Estimates, from a fitted model

Columns: ML-estimated specific resistance [μΩ cm]; ML-estimated thermal conductivity [W/(m K)]; ML-estimated formation enthalpy [eV/atom]; ML-estimated Debye temperature θ_D [K]; ML-estimated average atomic volume [Å³]
Mg4P2Ru, 93, 5.6, -0.60, 422, 17.8
Ce3In0.8Ga0.2C0.934N0.025, 185, 1.4, -0.52, 216, 26
YAu0.79Pd0.21Bi, 103, 1.3, -0.80, 195, 25
Pr16Sc3Ga10, 227, 2.2, -0.54, 211, 27
Ni5Sb4, 36.7, 23, -0.30, 309, 16.4
tetragonal NaInGe (P4/nmm), 343, 1.7, -0.22, 207, 25
La0.71Lu0.29As, 236, 2.0, -1.62, 272, 27
Ti0.7W0.3, 70, 14, -0.02, 261, 16.7
ZrTiNbRuC4, 111, 17, -0.66, 660, 11.1
SmAu9Si4, 48.3, 16, -0.28, 184, 17.3
V15Zn3B6Au4, 52, 19, -0.38, 459, 12.4
HoTi2B2C, 43.9, 25, -0.82, 585, 12.4
Ho11In9Au4, 71, 12, -0.71, 214, 25
V0.96Re0.04, 34.6, 28, -0.06, 392, 13.8
V7Si5, 136, 9, -0.59, 645, 13.2
Ta0.94Mn0.06, 32.2, 27, -0.01, 262, 17.8